Surrogate-model predictions

Si (Fd-3m), Pd hopping between interstitial positions, diamond-cubic, doubly positive / ML-predicted r²SCAN / migration barrier: 0.63 eV
ferroelectric orthorhombic HfO2, C-on-O substitution complexed with a Ba-on-Hf substitution / ML-HSE (remark: shallow levels aren't counted) / charge-state transition level (−2/−4) under the CBM: 1.95 eV